Output of a DFT surrogate for materials that may not exist (not simulated directly).

Task: estimate the ML-HSE06 + spin-orbit coupling result for the In0.0625Ga0.9375As0.5625Sb0.4375–In0.625Ga0.375As0.75Sb0.25 heterointerface, coherently strained to (001)-oriented In0.625Al0.375As (remark: this method failed a lab check).
Answer: valence band offset of In0.0625Ga0.9375As0.5625Sb0.4375 with respect to In0.625Ga0.375As0.75Sb0.25 0.04 eV